| crystal | theory | remark | result |
|---|---|---|---|
| melt-quenched amorphous 40.9Al2O3–42.5SiO2–16.5Y2O3 (mol%) | ML-HSE06 | a learned potential made the glass | predicted bandgap with tail states 5.53 eV |
| amorphous As15Sb4S81 | ML-HSE06 | a learned potential made the glass | predicted band gap excluding tail states 2.71 eV |
| melt-quenched amorphous As17Te22Se61 | ML-r2SCAN+D3 | a learned potential made the glass | predicted band gap excluding tail states 1.32 eV |
| amorphous Ge29Se45Te26 | ML-r2SCAN+D3 | a learned potential made the glass | predicted band gap excluding tail states 1.31 eV |
| melt-quenched amorphous 54.1La2O3–29.4Al2O3–16.5SiO2 (mol%) | ML-HSE06 | a learned potential made the glass | predicted bandgap with tail states 5.18 eV |
| amorphous Ge36Si27Sb6Se31 | ML-HSE06 | a learned potential made the glass | predicted band gap excluding tail states 1.69 eV |
| amorphous Te36As24S40 | ML-HSE06 | a learned potential made the glass | predicted band gap excluding tail states 1.75 eV |
| melt-quenched amorphous Ge27As32Se26Te15 | ML-HSE06 | a learned potential made the glass | predicted band gap excluding tail states 1.62 eV |
| melt-quenched amorphous Al0.6Si0.4O1.576N0.083 | ML-HSE06 | a learned potential made the glass | predicted bandgap with tail states 4.96 eV |
| melt-quenched amorphous 88.3SiO2–11.7Ta2O5 (mol%) | ML-HSE06 | a learned potential made the glass | predicted bandgap with tail states 5.49 eV |
| amorphous Al64Ta13La13Si10 oxide | ML-r²SCAN | a learned potential made the glass | predicted bandgap with tail states 4.09 eV |
| melt-quenched amorphous 94.7GeO2–5.3Y2O3 (mol%) | ML-r²SCAN | a learned potential made the glass | predicted bandgap with tail states 3.66 eV |
| melt-quenched amorphous 23.5Al2O3–42MgO–34.6SiO2 (mol%) | ML-r²SCAN | a learned potential made the glass | predicted bandgap with tail states 4.10 eV |
| melt-quenched amorphous 57.1SiO2–25Al2O3–17.9Y2O3 (mol%) | ML-r²SCAN | a learned potential made the glass | predicted bandgap with tail states 4.57 eV |
| amorphous Y36La28Si26Sc10 oxide | ML-r²SCAN | a learned potential made the glass | predicted bandgap with tail states 4.34 eV |
| amorphous Si61La30Sr9 oxide | ML-HSE06 | a learned potential made the glass | predicted bandgap with tail states 5.74 eV |
| melt-quenched amorphous Ge0.96Y0.04O1.566N0.276 | ML-HSE06 | a learned potential made the glass | predicted bandgap with tail states 3.77 eV |
| amorphous As69La31 oxynitride with 9% N | ML-HSE06 | a learned potential made the glass | predicted bandgap with tail states 4.22 eV |
| melt-quenched amorphous Ga29S56Se15 | ML-r2SCAN+D3 | a learned potential made the glass | predicted band gap excluding tail states 1.71 eV |
| amorphous Te15Sb16Se69 | ML-r2SCAN+D3 | a learned potential made the glass | predicted band gap excluding tail states 1.05 eV |
| melt-quenched amorphous Ga29Sb19Se52 | ML-HSE06 | a learned potential made the glass | predicted band gap excluding tail states 2.06 eV |
| melt-quenched amorphous 29.9Y2O3–54SiO2–16.1Al2O3 (mol%) | ML-r²SCAN | a learned potential made the glass | predicted bandgap with tail states 4.57 eV |
| amorphous Ge88Al12 oxide | ML-HSE06 | a learned potential made the glass | predicted bandgap with tail states 4.78 eV |
| melt-quenched amorphous As6S94 | ML-r2SCAN+D3 | a learned potential made the glass | predicted band gap excluding tail states 2.49 eV |